Calculated results with some random noise added

Q: What does approximate HSE06 give for a single C atom replacing O in the first coordination shell of the Lu-on-Hf substitution in monoclinic HfO2 (remark: the host may rearrange around C_O–Lu_Hf(+5); C_O–Lu_Hf(+5) may not be converged; the host may rearrange around C_O(+6); C_O(+6) may not be converged)?
A: The pair binding energy for a Fermi level at the host's own trapped hole's level is 0.86 eV.